ML-DFT-r2SCAN predicts that MgZn2-type LuRe2 has an imaginary part of the dielectric constant due to interband transitions at 1.25 eV of 44.